Estimated by a model fitted to DFT

{"formula": "Au(111)/ThO2(110) interface", "xc": "ML-estimated r²SCAN+rVV10", "remark": "this method failed a lab check: a work of adhesion's change between two substrates", "work of separation [J/m²]": 0.92}
{"formula": "HoTl(111) (Pm-3m) grown on CaCN2(01-12) (R-3m)", "xc": "ML-estimated r²SCAN+rVV10", "remark": "this method failed a lab check: work of separation", "work of separation [J/m²]": 0.84}